Machine-learning estimates, not calculations

sinoite (Si₂N₂O), F-Cu pair (F_O–Cuᵢ) by surrogate HSE06 => E_bind (Fermi level in the middle of the gap, > 0 is attractive) 0.84 eV
theta-Al₂O₃, Na-Ni pair (Na_Al–Niᵢ) by ML-predicted HSE06 (remark: shallow levels aren't counted) => trap level Et − Ev (+/0) 1.03 eV
HfO2 in Pca21, Cd on Hf's site next to La on Hf's site by ML-estimated HSE06 => E_bind (neutral pair from neutral constituents, > 0 is attractive) 0.9 eV
C in Fd-3m, interstitial Li next to interstitial Li by ML-predicted HSE06 (remark: shallow levels aren't counted) => trap level Et − Ev (2+/+) 2.71 eV
beta-Si3N4 in P63/m, In on Si's site next to S on N's site by estimated HSE06 (remark: shallow levels aren't counted) => trap level Et − Ev (+/0) 0.19 eV
zinc-blende GaAs in F-43m, Mg on Ga's site next to Mo on Ga's site by estimated HSE06 => E_bind (neutral pair from neutral constituents, > 0 is attractive) 1.1 eV
c-Si, Cl-Sb pair (Cl_Si–Sb_Si) by estimated HSE06 => E_bind (Cl_Si⁰ + Sb_Si⁺ -> (Cl_Si-Sb_Si)⁺, > 0 is attractive) 0.93 eV
anatase TiO₂, complex of the Ni interstitial and the vanadium interstitial by ML-estimated HSE06 (remark: shallow levels aren't counted) => trap level Et − Ev (5+/4+) 2.25 eV
fcc Au in Fm-3m, cubic, diffusion of Au-site P via Au vacancies by surrogate r2SCAN => migration barrier 0.27 eV
rutile SnO2, defect pair of a Cu-on-Sn substitution and a Re-on-Sn substitution by surrogate HSE06 => E_bind (neutral pair from neutral constituents, > 0 is attractive) 5.96 eV
cubic Y2O3 in Ia-3, F on O's site next to Ta on Y's site by surrogate HSE06 => E_bind (Fermi level in the middle of the gap, > 0 is attractive) -0.47 eV
beta-SiC, Cr-F pair (Cr_C–Fᵢ) by ML-estimated HSE06 (remark: shallow levels aren't counted) => trap depth Ec − Et (+/0) 0.76 eV